CaY4Au5 (P4/mmm)
functional: ML-r2SCAN
shear modulus of elasticity: 32.6 GPa

Y2Rh3In5 (Cmc21, #36)
functional: ML-r2SCAN
shear modulus of elasticity: 28.2 GPa

NdSc9Ni4N8 (Pnma, #62)
functional: ML-r2SCAN
shear modulus of elasticity: 102 GPa

Ta12V8Fe5C15 (P3121, #152)
functional: ML-r2SCAN
shear modulus of elasticity: 154 GPa

Nb2TaMo (Fm-3m, #225)
functional: ML-r2SCAN
shear modulus of elasticity: 47.1 GPa

Zr2B (Cmcm, #63)
functional: ML-r2SCAN
shear modulus of elasticity: 72 GPa

ordered IrAl0.5Ga0.5 (P4/mmm, #123)
functional: ML-r2SCAN
shear modulus of elasticity: 97 GPa

Ga8Si3Ni13 (I-4m2, #119)
functional: ML-r2SCAN
shear modulus of elasticity: 67 GPa

BaNiNp2S4 (Cmcm, #63)
functional: ML-r2SCAN
shear modulus of elasticity: 34.8 GPa

Li5Ni2VFe2O10 (P1, #1)
functional: ML-r²SCAN+U
shear modulus of elasticity: 76 GPa

Os3IrGaSi3 (R3)
functional: ML-r²SCAN+rVV10
shear modulus of elasticity: 100 GPa

ordered Zr0.5Ti0.5N (P4/mmm, #123)
functional: ML-r2SCAN
shear modulus of elasticity: 171 GPa